These calculated values have been blurred a little, so none is exact.

For an interstitial fluorine atom at the interface of In0.25Ga0.75N grown on (0001)-oriented GaN (2.85×10¹⁴ per cm²), we find the approximate DFT-r2SCAN energy relative to the main interface site (as an interstitial, in the interior of In0.25Ga0.75N) to be -0.07 eV.
For O_i at the Ge/Si(001) heterointerface (1.69×10¹⁴ per cm²) (remark: a nearly equal site gives another shift), approximate DFT-HSE06 gives the energy relative to the main interface site (as an interstitial, in the interior of Ge) as about 1.68 eV.
We consider Ge in place of Ga or In at the interface of In0.5Ga0.5As on InP(001) (1.43×10¹⁴ per cm²), for which the approximate DFT-r2SCAN energy relative to the main interface site (in place of In, in the seventh atomic layer of InP) is about 0.2 eV.
If you need the energy relative to the main interface site (in place of In, in the interior of InP) for Mg in place of Al or In at the interface of In0.5Al0.5As on InP(001) (1.43×10¹⁴ per cm²), approximate DFT-HSE06 gives about 0.13 eV.
Entry for Ga- or In-site Si at the In0.5Ga0.5P-on-GaAs(001) interface (1.56×10¹⁴ per cm²): approximate DFT-r2SCAN energy relative to the main interface site (in place of Ga, in the interior of GaAs) = 0.1 eV.
Density functional theory with approximate DFT-HSE06 puts the energy relative to the main interface site (in place of Si, in the second atomic layer of Si0.75Ge0.25) for the Si-on-Si0.75Ge0.25(001) heterojunction with Al incorporated on an interfacial Ge or Si lattice site (1.66×10¹⁴ per cm²) (remark: the alloy is an ordered stand-in) at -0.03 eV.
We consider Ga- or In-site Be at the In0.25Ga0.75As-on-GaAs(001) interface (1.56×10¹⁴ per cm²), for which the approximate DFT-HSE06 energy relative to the main interface site (in place of Ga, in the second atomic layer of In0.25Ga0.75As) is about 0.0 eV.
Question: For Ga- or In-site Sn at the In0.5Ga0.5P-on-GaAs(001) interface (1.56×10¹⁴ per cm²), what is the energy relative to the main interface site (in place of Ga, in the interior of GaAs) in approximate DFT-r2SCAN? Answer: 0.10 eV.
The approximate DFT-HSE06 value of the energy relative to the main interface site (in place of Al, in the first atomic layer of AlAs) for Sn in place of Al or Ga at the interface of AlAs on GaAs(001) (1.56×10¹⁴ per cm²) is 0.01 eV.
Approximate DFT-r2SCAN puts the energy relative to the main interface site (in place of Ge, in the first atomic layer of Ge) for Mg in place of Ge or Si at the interface of Ge on Si(111) (1.95×10¹⁴ per cm²) at 0.2 eV.
